Estimated by a model fitted to DFT

{"formula": "tetragonal InGaAs2(100) [zincblende (110)]/perovskite CaSnO3(001) interface", "xc": "estimated r2SCAN+rVV10", "ideal work of separation (W_sep) [J/m²]": 1.25}
{"formula": "Pm-3m ErMg(110) on Immm LiC(101)", "xc": "estimated r2SCAN+rVV10", "remark": "this method failed a lab check: work of separation", "ideal work of separation (W_sep) [J/m²]": 1.13}
{"formula": "orthorhombic Mo2C(101)/L12 ThRh3(111) interface", "xc": "estimated r2SCAN+rVV10", "ideal work of separation (W_sep) [J/m²]": 3.85}
{"formula": "R-3m LiPb(01-12) on C2/m HgCdO2(11-1)", "xc": "estimated r2SCAN+rVV10", "remark": "this method failed a lab check: work of separation", "ideal work of separation (W_sep) [J/m²]": 1.24}
{"formula": "Pm-3m ScAl3(100) on Fd-3m Si(100)", "xc": "estimated r2SCAN+rVV10", "remark": "this method failed a lab check: work of separation", "ideal work of separation (W_sep) [J/m²]": 2.15}
{"formula": "cubic NbC(100)/tetragonal CoPt(101) interface", "xc": "estimated r2SCAN+rVV10", "ideal work of separation (W_sep) [J/m²]": 2.67}
{"formula": "tetragonal NiSi3P4(102)/rhombohedral ZnPtF6(01-12) interface", "xc": "estimated r2SCAN+rVV10", "ideal work of separation (W_sep) [J/m²]": 1.26}
{"formula": "fcc Ac(111)/cubic Rb2PtCl6(110) interface", "xc": "estimated r2SCAN+rVV10", "remark": "this method failed a lab check: work of separation", "ideal work of separation (W_sep) [J/m²]": 2.34}
{"formula": "tetragonal TiGa3(112)/perovskite GdScO3(110) interface", "xc": "estimated r2SCAN+rVV10", "remark": "this method failed a lab check: work of separation", "ideal work of separation (W_sep) [J/m²]": 1.64}
{"formula": "hexagonal NbSi2(0001)/hexagonal NbN(10-12) interface", "xc": "estimated r2SCAN+rVV10", "ideal work of separation (W_sep) [J/m²]": 3.8}
{"formula": "hexagonal Mg(0001)/trigonal MgI2(0001) interface", "xc": "estimated r2SCAN+rVV10", "remark": "this method failed a lab check: work of separation", "ideal work of separation (W_sep) [J/m²]": 0.18}
{"formula": "cubic BaMoO3(100)/cubic CdS(100) interface", "xc": "estimated r2SCAN+rVV10", "remark": "this method failed a lab check: work of separation", "ideal work of separation (W_sep) [J/m²]": 1.5}